# ML estimates for known or invented materials

crystal	space group	case	functional	work function Φ [eV]
Ba8CuGe2	C2/m	(100) surface	ML-r²SCAN	2.2
HfTiB4	Immm	(114) surface	ML-PBEsol	4.2
V9Ni2Si	P-3c1	(01-12) surface	ML-r²SCAN	4.1
monoclinic MnPt4Cu	#11	(001) surface	ML-r²SCAN	5.3